Output of a DFT surrogate for known or invented materials (not first-principles results).

1. Ti29S30 (Cm, #8): ML-r²SCAN lateral contraction ratio ν 0.23
2. KTl2BrF2 (P21/m, #11): ML-r²SCAN+rVV10 shifted to the HSE06 gap direct absorption edge (α = 1 μm⁻¹) 4.0 eV
3. CaPtZnAl2 (I4mm, #107): ML-r²SCAN cohesive energy 4.0 eV/atom
4. HfNiZn2 (Cmcm): ML-r²SCAN g(E_F) 0.54 per eV per atom